Within ML-DFT (r2SCAN), rhombohedral CaHfN$_2$(10-14) surface (R-3m, #166) is found to have an ionization energy of 3.41 eV.